Predictions of a model fitted to DFT (not calculations).

ML-r2SCAN run on Pd4Ga8Ca7Ba4 [P4/mmm, #123] finished: elastic constant (C12) = 25 GPa
ML-r2SCAN run on Pd3Mo2Ge [C2/m, #12] finished: elastic constant (C12) = 169 GPa
ML-r2SCAN run on Ta6RaCs2Br18 [Pnma, #62] finished: elastic constant (C12) = 15 GPa
ML-r2SCAN run on La2NaP2S8 [C2/m, #12] finished: elastic constant (C12) = 19 GPa
ML-r2SCAN+U run on Fe3NiAg4O12 [R-3m, #166] finished: elastic constant (C12) = 126 GPa
ML-r2SCAN run on PdPtGa2 [R3m] finished: elastic constant (C12) = 144 GPa
ML-r2SCAN run on Al4LaMg2 [Immm, #71] finished: elastic constant (C12) = 41 GPa
ML-r2SCAN run on Ru2MoAl [Fm-3m, #225] finished: elastic constant (C12) = 196 GPa
ML-r2SCAN+rVV10 run on Ba5Sb2O2 [Fmmm, #69] finished: elastic constant (C12) = 25 GPa
ML-r2SCAN run on Pt8Sr3Ba [R3m, #160] finished: elastic constant (C12) = 94 GPa
ML-r2SCAN+rVV10 run on Bi2PdRhCa [P21/m, #11] finished: elastic constant (C12) = 66 GPa
ML-r2SCAN+rVV10 run on LaAgTeSe [R3m, #160] finished: elastic constant (C12) = 40 GPa